# Neural-network predictions (not simulated directly)

compound	space group	theory	energy offset between the first and second valence bands [eV]
I1 K12 N3 O6 Se1 Ta10	P2₁/m	ML-r²SCAN+rVV10	0.01